## a-SiAlYON (22.6 at.% Si, 13.8 at.% Al, 1.9 at.% Y, 47.5 at.% O and 14.2 at.% N)
ML-r2SCAN results
remark: a learned potential made the glass
formation energy per atom: -2.53 eV/atom

## amorphous Sc57Si43 oxynitride with 40% N
ML-r2SCAN results
remark: a learned potential made the glass
formation energy per atom: -2.53 eV/atom

## melt-quenched amorphous Se54Sb25Ge21
ML-r2SCAN+D3 results
remark: a learned potential made the glass
formation energy per atom: -0.14 eV/atom

## amorphous Si63Al30La7 oxide
ML-r2SCAN results
remark: a learned potential made the glass
formation energy per atom: -3.03 eV/atom

## melt-quenched amorphous As51S49
ML-r2SCAN+D3 results
remark: a learned potential made the glass
formation energy per atom: -0.03 eV/atom

## melt-quenched amorphous Te45Se25Dy18Si12
ML-r2SCAN+D3 results
remark: a learned potential made the glass
formation energy per atom: -0.48 eV/atom

## melt-quenched amorphous La2O3-doped SiO2 (13 mol% La2O3)
ML-r2SCAN results
remark: a learned potential made the glass
formation energy per atom: -3.10 eV/atom

## amorphous As59Y37Al4 oxide
ML-r2SCAN results
remark: a learned potential made the glass
formation energy per atom: -2.62 eV/atom

## amorphous As90Al5La5 oxide
ML-r2SCAN results
remark: a learned potential made the glass
formation energy per atom: -1.94 eV/atom

## melt-quenched amorphous Si0.66Mg0.25Ti0.09O0.93N0.55
ML-r2SCAN results
remark: a learned potential made the glass
formation energy per atom: -2.20 eV/atom

## melt-quenched amorphous SiO2-Sc2O3-Y2O3 (molar ratio 64.9:27:8.1)
ML-r2SCAN results
remark: a learned potential made the glass
formation energy per atom: -3.32 eV/atom

## amorphous Sc52Si34Y14 oxynitride with 40% N
ML-r2SCAN results
remark: a learned potential made the glass
formation energy per atom: -2.61 eV/atom